Estimates, from a fitted model

# ML-estimated electrical resistivity [μΩ cm]
SmBi₄Ta: 87
La₀.₄₅Bi₂.₅₅Re₃O₁₁: 548
Eu₃IrO: 242
Pd₅SnP: 32.0
AlCMo₂: 44.8
Pd₃Te₁.₉₅Se₀.₀₅: 49.1
Mn2SmPd2: 55
HfScNbMoN₄: 105
VGa₂: 74
SrSbPd: 41.2
Li₄O: 14.6
Ti₂Si₃C₃: 45.8
PrGeAu: 139
Al₂Rh₂O₇: 208
LaB: 69
W0.8Ru1.2Pb0.951: 126
Cu2BaMn2N2 (I41/amd): 252
AgPt₇: 12.2
Dy₀.₉Pr₀.₁ZrSb: 108
MoClSi: 68
Ti₂PS₂: 138